compound, space group, theory, K [GPa]
SrLaZr3TlO10, Cmcm, ML-r2SCAN meta-GGA, 165
intermetallic CaY2Co4Ga2, Cmc2_1, ML-r2SCAN meta-GGA, 79
Ba2LaGaSe5, P-1, ML-r2SCAN+rVV10, 35
CuMn3O8, R-3m, ML-r2SCAN+U+rVV10, 55
Na4CuAuP2 (sodium copper gold phosphide), I-43m, ML-r2SCAN meta-GGA, 39
Cu6ZnAs (copper zinc arsenide), P4/mmm, ML-r2SCAN meta-GGA, 139
YRh3Ga4, P4/mmm, ML-r2SCAN meta-GGA, 136
SrNi5Sb2 (strontium nickel antimonide), Immm, ML-r2SCAN meta-GGA, 102
Mg2CoCuO6 (magnesium cobalt copper oxide), P-1, ML-r2SCAN+U, 144
C5H9LiO2, P2_1/c, ML-r2SCAN+rVV10, 10
Os3Hf3Si8 (osmium hafnium silicide), Pmm2, ML-r2SCAN meta-GGA, 184
Na12GePt3O14, Cmce, ML-r2SCAN meta-GGA, 79